| crystal | method | remark | work of separation per unit area [J m-2] |
|---|---|---|---|
| NdTe(100)/GeSb2Te4(0001), coincidence cell 2 | ML-r2SCAN+rVV10 | this method failed a lab check | 0.68 |
| CuAl2(101)/TiO2(110) [P4_2/mnm] | ML-r2SCAN+rVV10 | this method failed a lab check | 1.35 |
| hexagonal MoS2(0001)/LaCrO3(100) | ML-r2SCAN+rVV10 | this method failed a lab check | 0.44 |
| Bi2Se3(0001)/MgO(100) | ML-r2SCAN+rVV10 | this method failed a lab check | 0.32 |
| CuTe(001)/Ca2SiO4(100) | ML-r2SCAN+rVV10 | this method failed a lab check | 0.32 |
| F-43m SiGe(110) on Ima2 Ca2Al2O5(110) | ML-r2SCAN+rVV10 | this method failed a lab check | 1.39 |
| Er2O2Se(0001)/ScNbO4(010), coincidence cell 2 | ML-r2SCAN+rVV10 | this method failed a lab check | 1.64 |
| bcc W(110)/ScNiSb(110) | ML-r2SCAN+rVV10 | this method failed a lab check | 3.57 |
| TaSi2(0001)/WSe2(0001) | ML-r2SCAN+rVV10 | this method failed a lab check | 0.71 |
| P63/mmc Ti2AlN(0001) on P6/mmm YSi2(10-10) | ML-r2SCAN+rVV10 | this method failed a lab check | 4.22 |
| AlInP2(100) [zincblende (110)]/SrGa2Te4(010) | ML-r2SCAN+rVV10 | this method failed a lab check | 0.48 |
| CuAl2(101)/GaPO4(0001), coincidence cell 2 | ML-r2SCAN+rVV10 | this method failed a lab check | 2.08 |
| AlP(111)A/CaZn2As2(0001) | ML-r2SCAN+rVV10 | this method failed a lab check | 1.39 |
| CaF2(110)/BaMg2P2(10-11) | ML-r2SCAN+rVV10 | this method failed a lab check | 0.74 |
| 1T'-MoTe2(001)/K3P(0001) | ML-r2SCAN+rVV10 | this method failed a lab check | 0.53 |
| Pb(111)/NiSb2(101) | ML-r2SCAN+rVV10 | this method failed a lab check | 1.04 |